Crystal & Space group & Functional & Reflectance (dip in reflectance) [%] \\
\hline
Y$_5$Mg$_2$Sc$_6$VNiIr$_2$ & No. 123 & ML-r2SCAN meta-GGA & 43.9 \\